Estimated by a model fitted to DFT

ML-r2SCAN+rVV10 predicts that C2/c LiTa3O8(110) on Fm-3m Rb2SnCl6(110) has an ideal work of separation (W$_{sep}$) of 0.31 J/m^2.
ML-r2SCAN+rVV10 gives bcc Na(100) on a monoclinic Ni$_{3}$Sn$_{4}$(100) substrate an ideal work of separation (W$_{sep}$) of 1.42 J/m^2.
ML-r2SCAN+rVV10 gives orthorhombic Ag$_{3}$AsS$_{4}$(010) on a tetragonal CaMoO$_{4}$(112) substrate an ideal work of separation (W$_{sep}$) of 0.5 J/m^2.
ML-r2SCAN+rVV10 predicts that tetragonal CdSiAs$_{2}$(110) on a tetragonal ZnGeAs$_{2}$(110) substrate has an ideal work of separation (W$_{sep}$) of 1.5 J/m^2.
ML-r2SCAN+rVV10 gives trigonal TiTe$_{2}$(0001) on a rhombohedral RbLaSe$_{2}$(11-20) substrate (remark: this method failed a lab check: work of separation) an ideal work of separation (W$_{sep}$) of 0.37 J/m^2.
ML-r2SCAN+rVV10 gives orthorhombic ZrSi(001) on a tetragonal Zr$_{3}$GeO$_{8}$(101) substrate (remark: this method failed a lab check: work of separation) an ideal work of separation (W$_{sep}$) of 1.78 J/m^2.
ML-r2SCAN+rVV10 predicts that cubic TmMg(110) on an α-Al(110) substrate has an ideal work of separation (W$_{sep}$) of 2.25 J/m^2.
ML-r2SCAN+rVV10 gives orthorhombic CuTe(001) on an orthorhombic ScSi(010) substrate an ideal work of separation (W$_{sep}$) of 1.24 J/m^2.
ML-r2SCAN+rVV10 gives Imma MgB7(001) on P63mc AlN(10-10) an ideal work of separation (W$_{sep}$) of 2.58 J/m^2.
ML-r2SCAN+rVV10 predicts that P4/mmm SrNb4O6(001) on P-1 Nb2Se9(010) (remark: this method failed a lab check: work of separation) has an ideal work of separation (W$_{sep}$) of 1.37 J/m^2.
ML-r2SCAN+rVV10 gives P4/nmm CaHI(001) on P63mc GaN(11-20) an ideal work of separation (W$_{sep}$) of 0.27 J/m^2.
ML-r2SCAN+rVV10 predicts that the TaN-terminated ε-Fe2N-type Ta$_{2}$N(10−11)/Ni(001) interface (remark: this method has passed no lab check, and failed one on pairs that react) has a separation work of 3.57 J/m^2.
ML-r2SCAN+rVV10 gives hexagonal LaZn$_{5}$(10-10) on a rhombohedral Zr$_{3}$O(10-11) substrate an ideal work of separation (W$_{sep}$) of 2.82 J/m^2.
ML-r2SCAN+rVV10 gives tetragonal HgCdTe$_{2}$(112) [zincblende (110)] on a tetragonal BAsO$_{4}$(100) substrate an ideal work of separation (W$_{sep}$) of 0.41 J/m^2.
ML-r2SCAN+rVV10 predicts that tetragonal Sn(110) on a cubic YN(100) substrate (remark: this method failed a lab check: work of separation) has an ideal work of separation (W$_{sep}$) of 0.83 J/m^2.
ML-r2SCAN+rVV10 gives tetragonal HfH$_{2}$(112) on a tetragonal Ta$_{2}$Se(001) substrate an ideal work of separation (W$_{sep}$) of 1.26 J/m^2.
ML-r2SCAN+rVV10 gives orthorhombic V$_{2}$C(010) on an orthorhombic SrSi$_{6}$N$_{8}$(100) substrate (remark: this method failed a lab check: work of separation) an ideal work of separation (W$_{sep}$) of 3.82 J/m^2.
ML-r2SCAN+rVV10 predicts that face-centered cubic Ag(100) on an orthorhombic Sr$_{2}$In$_{2}$O$_{5}$(100) substrate (remark: this method failed a lab check: work of separation) has an ideal work of separation (W$_{sep}$) of 1.39 J/m^2.
ML-r2SCAN+rVV10 predicts that tetragonal Ti$_{2}$N(210) on a rhombohedral PdCoO$_{2}$(01-12) substrate has an ideal work of separation (W$_{sep}$) of 3.89 J/m^2.
ML-r2SCAN+rVV10 predicts that Pm-3m LaCd(110) on Fm-3m Na2O(110) (remark: this method failed a lab check: work of separation) has an ideal work of separation (W$_{sep}$) of 1.88 J/m^2.
ML-r2SCAN+rVV10 predicts that MoSi2-type TaNi$_{2}$(110) on an orthorhombic BaPd(111) substrate has an ideal work of separation (W$_{sep}$) of 2.32 J/m^2.
ML-r2SCAN+rVV10 gives the Mo-terminated CuAl2-type Mo$_{2}$B(001)/Au(001) interface (remark: this method has passed no lab check, and failed one on pairs that react) a separation work of 3.8 J/m^2.
ML-r2SCAN+rVV10 gives cubic TmAu(100) on a NaCl-type ErAs(100) substrate an ideal work of separation (W$_{sep}$) of 2 J/m^2.
ML-r2SCAN+rVV10 gives orthorhombic YGe(001) on a fcc Co(110) substrate an ideal work of separation (W$_{sep}$) of 2.63 J/m^2.